# Properties predicted by machine learning for materials that may not exist

When PbCs₂S₃ (P1̄, no. 2) is calculated with ML-r²SCAN, the shear modulus is 5.2 GPa. We ran ML-r2SCAN with HSE06 band edges on a Naᵢ center in spinel Sc₂ZnS₄ (growth conditions most conducive to defect formation) (remark: further charges may be stable) and found that its formation energy with Fermi level in mid gap is 0.15 eV. When Ta(111) on a WTe₂(001) substrate is calculated with ML-r2SCAN+rVV10 (remark: this method failed a lab check), the work of separation is 1.61 J/m². When the (21-1) surface of C2H4O6P2Sn2 (P21/c) is calculated with ML-r2SCAN+rVV10, the surface energy is 0.38 J/m2. We ran ML-r2SCAN+rVV10 on ML ZrS₃ supported on TiN(110) and found that its unrelaxed work of separation is 2.94 J/m². We ran ML-HSE06 on amorphous Se₀.₅₆Ge₀.₂₆Si₀.₁₈ (remark: a learned potential made the glass) and found that its predicted gap without tail states is 2.24 eV. We ran ML-r²SCAN on Ga₂CuLi₂ (R3̄m, no. 166) and found that its bulk modulus is 65 GPa. When amorphous Ni68Nb17Co11Al4 is calculated with ML-r²SCAN (remark: a learned potential made the glass), the formation energy is -0.08 eV/atom. When NpYK₂Te₄ (P2/m, no. 10) is calculated with ML-r2SCAN and r2SCAN+rVV10, the electronic permittivity is 6.21. When a cubic GeTe(110)/Mg₂Si(111) heterostructure is calculated with ML-r2SCAN+rVV10 with HSE06 band edges, the valence offset (film less substrate) is 0.18 eV. We ran ML-r2SCAN+rVV10 on EuGd₂I₄Cl₂ (C2/m, no. 12) and found that its mean electron mass is 2.01 m_e. When a neutral v(Te) center in La₂SbTe₃ (P4/nmm, no. 129) (Te-rich conditions) is calculated with ML-r2SCAN+rVV10, the defect formation energy is 1.74 eV. We ran ML-r2SCAN with HSE06 band edges on the O-terminated diamond(001)/MgCu₂ interface (remark: this method failed a lab check) and found that its electron barrier is 4.17 eV. We ran ML-HSE06 on Pb3Au2O4 (C2/m) and found that its predicted band gap is 1.13 eV. We ran ML-r²SCAN on a Pb₂TlBr₅(102) slab (I4/mcm, no. 140) and found that its ionization energy is 6.60 eV. When OsLi₆RbO₆ (R3̄m, no. 166) is calculated with ML-r²SCAN, the hole mass is 10.2 m_e. When the interface between largely disordered BeHf and amorphous ZrO₂, with 2 interfacial O atoms per nm² is calculated with ML-r²SCAN (remark: a learned potential made the glass), the unrelaxed work of separation is 4.51 J/m². When K3BaSi8 (P6/mmm) is calculated with ML-r²SCAN, the phonon-limited resistivity at 300 K is 34.2 μΩ cm. When LiLaF₂N₄ (Pbcn, no. 60) is calculated with ML-HSE06, the electronic permittivity is 3.08. We ran ML-r²SCAN on CuSn4 (P4/mmm) and found that its shear modulus is 12.6 GPa. We ran ML-r2SCAN+rVV10 on Zn₃BaO₄ (P2₁/m, no. 11) and found that its hole mass is 2.09 m_e. We ran ML-r2SCANh on Na2CePuS4 (P2/m) and found that its static permittivity is 13.7. When Au₄Cu₈LaCa₃ (Amm2, no. 38) is calculated with ML-r²SCAN, the predicted band gap is 0.00 eV. We ran ML-r²SCAN on the GaP(001)/Ni₂In₃ interface and found that its interface energy is 0.96 J/m². We ran ML-HSE06 on In2SnTe2 (C2/m) and found that its predicted band gap is 0.00 eV. We ran ML-r2SCAN+rVV10 on C5H6O4S3 (C2/c) and found that its hole mass is 4.9 m_e. When a neutral v(Cd) center in Be₆H₈CdCl₂N₂ (P2₁/m, no. 11) (Cd-rich conditions) is calculated with ML-r2SCAN+rVV10, the defect formation energy is 1.41 eV. We ran ML-r²SCAN on RuCr₅In₆ (Immm, no. 71) and found that its energy of formation is 0.05 eV/atom. We ran ML-HSE06 on C₁₉H₁₆FN₃O (P1̄, no. 2) and found that its predicted band gap is 3.58 eV. We ran ML-r²SCAN on a Mg₂As₂O₇(010) slab (P2₁/c, no. 14) (from the bulk band edges) and found that its ionization energy is 7.89 eV. We ran ML-r²SCAN on TiSiSb (P4/nmm, no. 129) and found that its bulk modulus is 118 GPa. We ran ML-r2SCAN+rVV10 on amorphous gallium zinc indium oxide (Zn/(Ga+Zn+In) = 0.21, In/(Ga+Zn+In) = 0.18) (remark: a learned potential made the glass) and found that its formation energy is -1.88 eV/atom.